* β-Al1.25In0.25Ga0.5O3/β-Al1.5In0.25Ga0.25O3 heterojunction (substrate: β-Ga2O3(001)): an ML model of a dielectric-dependent hybrid+SOC (remark: this method failed a lab check) VBM of the first layer relative to the second layer 0.08 eV
* LaScO3/K0.5Ag0.5TaO3 heterojunction (substrate: YInO3(001)): an ML model of a dielectric-dependent hybrid+SOC (remark: this method failed a lab check) VBM of the first layer relative to the second layer -0.27 eV